Approximate values from a learned model for materials that may not exist (not calculations):

With ML-r²SCAN, we obtain for Sr4H6O(10-10) in P63mc an ionization energy of 4.50 eV.